Estimated by a model fitted to DFT

{"compound": "monoclinic ZrO2", "space_group": "P21/c", "system": "Ba on Zr's site next to F on O's site", "method": "ML-predicted HSE06 hybrid DFT", "remark": "shallow levels aren't counted", "(-/+) defect level above the top of the valence band [eV]": 1.44}
{"compound": "diamond-cubic Si", "space_group": "Fd-3m", "system": "Be diffusing interstitially, net charge 0", "method": "surrogate HSE06 hybrid DFT", "migration barrier [eV]": 0.62}
{"compound": "tetragonal rutile SnO2", "system": "Ni_{i}–N_{O}", "method": "surrogate HSE06 hybrid DFT", "remark": "shallow levels aren't counted", "(2+/3+) defect level above the top of the valence band [eV]": 0.26}
{"compound": "fcc Al", "space_group": "Fm-3m", "system": "Al-vacancy-assisted migration of Al-site Ti", "method": "ML-r2SCAN meta-GGA", "migration barrier [eV]": 1.38}
{"compound": "zinc-blende ZnS", "space_group": "F-43m", "system": "O on S's site next to interstitial Co", "method": "surrogate HSE06 hybrid DFT", "binding energy (energy cost of separating the pair) for neutral pair from neutral constituents [eV]": 0.41}
{"compound": "wurtzite GaN", "space_group": "P63mc", "system": "Na_{i}–P_{Ga}", "method": "surrogate HSE06 hybrid DFT", "binding energy (energy cost of separating the pair) for Fermi level at the conduction band minimum [eV]": 0.54}
{"compound": "B4 ZnO", "system": "Na_{i}–Fe_{Zn}", "method": "ML-predicted HSE06 hybrid DFT", "binding energy (energy cost of separating the pair) for (Fe_{Zn}-Na_{i})⁺ formed from Fe_{Zn}⁰ + Na_{i}⁺ [eV]": 0.11}
{"compound": "monoclinic Ga2O3", "system": "Na_{Ga}–Be_{Ga}", "method": "ML-estimated HSE06 hybrid DFT", "remark": "shallow levels aren't counted", "(-/0) defect level above the top of the valence band [eV]": 1.2}
{"compound": "alpha-Al2O3", "space_group": "R-3c", "system": "O_{i}–K_{Al}", "method": "estimated HSE06 hybrid DFT", "binding energy (energy cost of separating the pair) for Fermi level at the valence band maximum [eV]": 0.86}
{"compound": "2H-WS2", "system": "V_{S}–Sn_{W}", "method": "estimated HSE06 hybrid DFT", "binding energy (energy cost of separating the pair) for neutral pair from neutral constituents [eV]": 0.73}
{"compound": "ferroelectric orthorhombic HfO2", "system": "Mo_{Hf}–Cu_{Hf}", "method": "ML-predicted HSE06 hybrid DFT", "remark": "shallow levels aren't counted", "(3-/2-) defect level below the bottom of the conduction band [eV]": 2.25}
{"compound": "bromellite (BeO)", "system": "Fe_{Be}–B_{Be}", "method": "ML-HSE06 hybrid DFT", "remark": "shallow levels aren't counted", "(0/+) defect level above the top of the valence band [eV]": 6.64}
{"compound": "zinc-blende CdTe", "space_group": "F-43m", "system": "Ti diffusing interstitially, doubly positive", "method": "ML-predicted r2SCAN meta-GGA", "migration barrier [eV]": 1.01}
{"compound": "β-Si3N4", "space_group": "P63/m", "system": "Re diffusing interstitially, singly positive", "method": "ML-estimated r2SCAN meta-GGA", "migration barrier [eV]": 0.98}
{"compound": "2H-WSe2", "space_group": "P63/mmc", "system": "N_{i}–F_{i}", "method": "estimated HSE06 hybrid DFT", "binding energy (energy cost of separating the pair) for (F_{i}-N_{i})⁺ formed from F_{i}⁻ + N_{i}²⁺ [eV]": 1.14}
{"compound": "4H-SiC", "system": "Sc_{Si}–In_{C}", "method": "surrogate HSE06 hybrid DFT", "remark": "shallow levels aren't counted", "(0/+) defect level above the top of the valence band [eV]": 0.95}